These notes report only estimates from a machine-learned model of what the named methods would give, not calculations or measurements. Some random noise has been added.

Property: neutral binding energy (referenced to the two isolated neutral defects, positive if pairing is favoured); system: a vacant Si site immediately neighbouring As occupying one Si site in SiGe; estimated HSE06 value: 1.5 eV.
The estimated r2SCAN interface segregation energy for ScGe (CrB type) on SiGe(001) with an extra Ru atom between lattice sites at the interface (remark: an idealized interface) is about -1.7 eV.
The estimated r2SCAN number for the dopant segregation energy (best interface site relative to the semiconductor interior, negative if the interface is preferred) of Zr at an interstitial site at the plane of contact between V3Ir and Si(001) (remark: an idealized interface) is -3.41 eV.
With estimated HSE06, the complex binding energy (sum of the two neutral formation energies minus that of the neutral pair) for C occupying one O site and the Br-on-O substitution in adjacent positions in the quartz-type GeO2 lattice is about 3.42 eV.
The estimated HSE06 number for the pair binding energy (energy of the isolated neutral defects minus that of the neutral pair) of B substituting for Ge with Cu substituting for Si as its nearest neighbour in SiGe (F-43m) is 0.3 eV.
